Estimates for ideal, clean interfaces

Within ML-r²SCAN+rVV10, SrZnO2(101) covered by InSb(100) is found to have an interfacial work of separation of 1.03 J m-2.

YPO4(110) covered by Fe(110) was studied in ML-r²SCAN+rVV10 (remark: this method failed a lab check: work of separation), where its interfacial work of separation equals 1.06 J m-2.